K2MgPuSe4 (space group No. 10) | ML-r²SCAN | εs 13.4
Cs3ScPu2Te6 (space group I-4c2) | ML-r²SCAN+rVV10 | compression modulus 27.0 GPa
LiSr2ScB4O10 (space group No. 14) | ML-r²SCAN | isotopically pure average lattice thermal conductivity at 300 K (r2SCAN, BTE) 2.14 W/m·K
HgCd2MgTe4 (space group No. 15) | ML-r²SCAN | electronic contribution to the dielectric constant from r2SCAN 7.57
CuZn(110)/MoB(110) (α-MoB type) | ML-r²SCAN+rVV10 (remark: this method failed a lab check) | work of separation 3.11 J/m^2
Y4CoSi (space group No. 15) | ML-r²SCAN | E_f -0.30 eV atom⁻¹
Ra6Sr2TeS3O4 (space group No. 1) | ML-r²SCAN and r²SCAN+rVV10 | εs 17.2
amorphous Pt0.75Al0.15Mg0.1 alloy | ML-r²SCAN (remark: a learned potential made the glass) | ΔEf -0.58 eV atom⁻¹
Li6Ca2NbAlSi6O21 (space group Pc) | ML-r²SCAN | isotopically pure average lattice thermal conductivity at 300 K (r2SCAN, BTE) 2.88 W/m·K
ErCuOS (space group No. 166) | ML-PBE0 | εs 15.1
ScTe2 (space group Cmcm), Te migration by the vacancy mechanism, path: the easiest | ML-r²SCAN on a learned potential's paths | E_mig 0.72 eV
TiCo9Ga2 (space group No. 123) | ML-r²SCAN | rigidity modulus 69 GPa
Mo(110)/TiSi2(111) (C54 structure) | ML-r²SCAN+rVV10 (remark: this method failed a lab check) | work of separation 4.18 J/m^2
a-AlSiOxNy (Al:Si = 50:50, O:N = 80:20) | ML-r²SCAN+rVV10 (remark: a learned potential made the glass) | dens. 2.82 g/cm^3
TiSi2(111) (Fddd)/monoclinic Sr2B2O5(001) contact | ML-r²SCAN+rVV10 with HSE06 band edges (remark: this method failed a lab check) | n-SBH 2.09 eV
C2H7FeCa8P (space group P21/c), (010) surface, from the bulk band edges | ML-r²SCAN+U+rVV10 | ionisation energy 3.04 eV